Rough figures, taken from calculations and perturbed at random

1. monoclinic HfO2, S on the O site beside Nb on the Hf site: approximate HSE06 (remark: a level of Nb_Hf–S_O may be missing) E_C − ε(+5/+3) 4.37 eV
2. cubic Y2O3 [Ia-3], nearest-neighbor pair of nitrogen replacing an oxygen atom and aluminum substituting for yttrium: approximate HSE06 CBM-referenced depth of ε(+4/+3) 4.28 eV
3. bulk hexagonal BN, H interstitial and Be on the B sublattice on neighbouring sites: approximate HSE06 ε(0/-2) measured down from the conduction band edge 0.99 eV
4. wurtzite ZnO, nearest-neighbor pair of a Sn_Zn substitution and Si in place of one Zn atom: approximate HSE06 (remark: Si_Zn–Sn_Zn(+4) may not be converged) depth of the +4/+2 level below the CBM 1.35 eV
5. 4H-SiC, Si on C's site next to interstitial F: approximate HSE06 transition level below conduction band (+3/+1) 1.9 eV
6. wurtzite BeO [P63mc], nearest-neighbor pair of a hydrogen atom at an interstitial site and a vacant oxygen site: approximate HSE06 (remark: the atom fills the vacancy) +1/-1 level below the conduction band minimum 2.47 eV
7. diamond, interstitial C: approximate HSE06 transition level below conduction band (-1/-2) 0.11 eV
8. α-quartz GeO2 [P3121], F at an O site paired with a Ge vacancy: approximate HSE06 (remark: F_O–v_Ge(+1) can rearrange into a lower defect; F_O–v_Ge can rearrange into a lower defect) distance of the +1/0 level below the conduction band 2.77 eV
9. β-Ga2O3, Fe substituting for Ga paired with Si substituting for Ga: approximate HSE06 distance of the +2/+1 level below the conduction band 3.54 eV
10. alpha-quartz SiO2 [P3221], 1NN complex of C occupying one Si site with Sn on the Si sublattice: approximate HSE06 (remark: the host may rearrange around C_Si–Sn_Si(-1); the host may rearrange around C_Si–Sn_Si(-2)) distance of the -1/-2 level below the conduction band 1.17 eV
11. silicon, nearest-neighbour pair of an interstitial Na atom and a single Zn atom replacing Si: approximate HSE06 energy of the 0/-1 transition below the conduction band bottom 0.44 eV